Machine-learning estimates for possibly hypothetical materials

[ML-DFT-r2SCAN] amorphous silicon yttrium indium oxide (Y/(Si+Y+In) = 0.33, In/(Si+Y+In) = 0.32) (remark: a learned potential made the glass): low-frequency dielectric constant = 12.4
[ML-DFT-r2SCAN] amorphous titanium lanthanum oxide (La/(Ti+La) = 0.26) (remark: a learned potential made the glass): low-frequency dielectric constant = 28.8